Estimates, from a fitted model

For each compound: ML-estimated incompressibility [GPa]; ML-estimated shear modulus [GPa]; ML-estimated volume per atom [Å³]; ML-estimated elastic modulus E [GPa]
LiNi<sub>0.3</sub>Y<sub>0.19</sub>Bi<sub>0.01</sub>Co<sub>0.5</sub>O<sub>2</sub>, 140 71 8.85 179
vanadium monohydride, 163 80 7.85 205
Eu<sub>2</sub>O<sub>7</sub>Pb<sub>2</sub>, 160 68 14.12 174
GeCl2 (Pnma), 20.6 9 25.7 23.5
InMnSc, 72 44 19.77 112
GeOs<sub>3</sub>, 315 120 14.00 296
GeMoP, 174 120 15.16 279
Au<sub>0.6</sub>Pd<sub>0.4</sub>Te<sub>2</sub>, 49.7 22 26.2 59
iron trihydride, 107 90 5.73 220
GeI, 17.9 9 33.2 23.5
HfAu<sub>1.3</sub>Al<sub>0.7</sub>, 157 54 17.84 148
Mg<sub>0.49</sub>Fe<sub>0.4685</sub>Mn<sub>0.0145</sub>Ti<sub>0.027</sub>O, 158 75 10.03 190
Lu<sub>2</sub>Zn, 62 33 23.9 84
TiC12, 202 160 8.39 389
Sr3Se4, 41.9 21 29.1 56
La<sub>2</sub>N<sub>2.2</sub>O<sub>0.8</sub>, 108 53 16.54 140